According to ML-r2SCAN+U and HSE06, MnMoF5·2H2O (Imma) has an ε_s of 6.39.
According to ML-DFT-r2SCAN, Dy on ZnO(0001) has a specific interface energy γ_i of -7.10 J/m^2.